Predictions of a model fitted to DFT for materials that may not exist (not simulated directly).

[ML-r2SCAN+rVV10] B1 F24 P7 Pt2 in Pm, (021) surface: surface energy σ = 0.1 J/m2
[ML-r2SCAN+U] Ba1 F2 O7 P2 Sn2 in Pmmn, (010) surface, from the bulk band edges: valence band maximum below the vacuum level = 6.1 eV